formula; space group; theory; result
SrNiSi2; #63; ML-DFT-r2SCAN; plasma energy ħω_p 4.63 eV
GeSI2; Pnna; ML-DFT-HSE06; predicted band gap 2.71 eV